Surrogate-model predictions

Fm-3m Ca(100)/F-43m ZnS(100) stack by surrogate r²SCAN+rVV10 (remark: this method failed a lab check: work of separation) => ideal work of separation 2.67 J/m²
Cmc21 Bi2SiO5(100) on F-43m SiGe(110) by surrogate r²SCAN+rVV10 => ideal work of separation 2.08 J/m²
Fm-3m RbBr(100)/Fd-3m MgIn2S4(100) stack by surrogate r²SCAN+rVV10 => ideal work of separation 0.21 J/m²
P-3m1 Sm2O2S(01-11) on I4/mmm Sm2O2Te(102) by surrogate r²SCAN+rVV10 => ideal work of separation 0.99 J/m²
Ga(010)/BN(0001) (layered boron nitride type) stack by surrogate r²SCAN+rVV10 (remark: this method failed its lab check) => ideal work of separation 0.29 J/m²
Fm-3m HfO2(110)/Pmc21 ScAlN2(110) [wurtzite (10-10)] stack by surrogate r²SCAN+rVV10 => ideal work of separation 2.43 J/m²
P42/mnm MoO2(100)/Fm-3m SrO(100) stack by surrogate r²SCAN+rVV10 (remark: this method failed a lab check: work of separation) => ideal work of separation 0.92 J/m²
Im-3m Mo(111)/I-42m Cu2HgGeS4(001) stack by surrogate r²SCAN+rVV10 (remark: this method failed a lab check: work of separation) => ideal work of separation 3.18 J/m²
P63mc PbI2(0001)/P63/mmc SrAgP(10-10) stack by surrogate r²SCAN+rVV10 => ideal work of separation 0.35 J/m²
P63/mmc Dy(10-10)/Pnma ZrGe(010) stack by surrogate r²SCAN+rVV10 => ideal work of separation 2.58 J/m²
I4/mmm WSi2(101)/C2/m Ni3Sn4(100) stack by surrogate r²SCAN+rVV10 => ideal work of separation 2.76 J/m²
Pm-3m HoRh(110)/Pm-3m BaZrO3(110) stack by surrogate r²SCAN+rVV10 (remark: this method failed a lab check: work of separation) => ideal work of separation 1.74 J/m²